Compound; Method; Contact potential difference [eV]
I41/amd Sn(110) on Pm-3m HoHg(100), fit 2; ML-r2SCAN+rVV10; 1.1